Estimates, from a fitted model

# ML-estimated ε_0; ML-estimated formation enthalpy [eV atom⁻¹]
Sr3Si10Sn3O29: 7.2, -2.98
Sr2NdNbO6: 31, -3.34
K6O13S3Sr: 7.4, -2.25
SrNd2NiO5 (strontium neodymium nickel oxide): 22, -3.00
K5LiCe2S6O24: 6.4, -2.26
BaGe3S9Sn: 10, -0.79
Mg0.58Cu0.42Ti2O5 (magnesium copper titanium oxide): 21, -3.02
Sn3Ga12Pt2Se25 (tin gallium platinum selenide): 11, -0.66
Cs3Mg2Br7 (cesium magnesium bromide): 7.0, -2.01
YTiNbO6: 25, -3.37
La2SnCdO6 (lanthanum tin cadmium oxide): 19, -2.80
CsCuF3 (cesium copper fluoride): 6.6, -2.37
TiPt2O4: 19, -1.58
Na0.39Ag1.61MoO4 (sodium silver molybdenum oxide): 9, -1.40
Ca3HgO4 (calcium mercury oxide): 13, -2.63
Eu2Y6Ti2Cu9O25: 25, -2.56